Estimated by a model fitted to DFT

4H-SiC, nearest-neighbour configuration of the Au-on-C substitution and an interstitial F atom; ML-predicted HSE06 (remark: shallow levels aren't counted); transition level above valence band (-1/-2) 2 eV
monoclinic HfO2, Y on Hf's site next to a vacancy of Hf; surrogate HSE06 (remark: shallow levels aren't counted); ε(0/-1) referenced to the valence band edge 1.11 eV